compound & space group & functional & elastic shear modulus [GPa] \\
\hline
PSbO5 & P212121 & ML-r²SCAN+rVV10 & 60 \\